These calculated values have been blurred a little, so none is exact.

Next is MoSeTe/BiClTe bilayer (remark: this method failed a lab check: barrier for holes), where approximate r2SCAN+rVV10 with HSE06 band edges puts the valence band offset (bottom layer relative to the top layer) at -1.03 eV.
Density functional theory with approximate HSE06 + spin-orbit coupling puts the conduction band offset (second layer relative to the first layer) for Hg0.4375Cd0.5625Se/Hg0.25Mg0.75Se on GaSb(001) at about 0.81 eV.
With approximate HSE06, the interfacial segregation energy relative to bulk AlAs for Si in place of Al or Ga at the interface of AlAs on GaAs(001) (1.56×10¹⁴ per cm²) is about 0.05 eV.
The approximate HSE06 result for the (0/-2) transition level below the conduction band of Hf-site Al paired with Hf-site Ga in ordered Hf0.5Zr0.5O2 (Pc, no. 7, ordered alloy phase) (remark: the host may rearrange around Al_Hf–Ga_Hf(0)) is about 3.68 eV.
When O-site C paired with Hf-site Si in HfO2 (hafnium oxide) (Pca21, no. 29) is treated with approximate HSE06, the E_bind (neutral defects, > 0 is attractive) is about 2.7 eV.
Evaluating the highest transition state energy for dopant hopping for diffusion of O-site Cl via O vacancies in corundum alumina (+1 charge state) (remark: At the highest saddle the closed shell isn't the lowest electronic state) with approximate r2SCAN gives 5.00 eV.
We consider In-site Al paired with O-site N in cubic indium oxide, for which the approximate PBE0 E_bind (Al_In^× + N_O^× → (Al_In–N_O)^×, > 0 is attractive) is -0.12 eV.
The value we adopt for the approximate r2SCAN E_mig for 3D diffusion of H migration by the interstitial mechanism in GaSb (F-43m, zinc-blende, charge -1) is about 0.5 eV.
